Crystal, Space group, Case, Theory, Work function [eV]
Mo3Cr, P4/nmm, (112) surface, ML-DFT-r2SCAN, 4.05
Nb6Be2GeC6, "R-3m, #166", (0001) face, ML-DFT-PBEsol, 5.10